- Cr1 Hf7 Ir15 Nb42 [I4/mmm, tetragonal]: ML-r²SCAN formation energy -0.4 eV per atom
- Fe1 Hf2 Mg2 O16 V5 [P$\bar{1}$, triclinic]: ML-r2SCAN+U formation energy -2.8 eV per atom